Within ML-DFT (r2SCAN), orthorhombic Ir$_{6}$Rh$_{5}$V in No. 71 is found to have a θ$_{D}$ of 455 K.
Within ML-DFT (r2SCAN), CaRuPtGe2 in I-4m2 is found to have a θ$_{D}$ of 347 K.
trigonal Ba$_{3}$BeCu$_{2}$Si$_{5}$Ni in No. 143 was studied in ML-DFT (r2SCAN), where its θ$_{D}$ equals 343 K.
triclinic As$_{2}$Ni$_{4}$Al$_{3}$Sn in No. 1 was studied in ML-DFT (r2SCAN), where its θ$_{D}$ equals 402 K.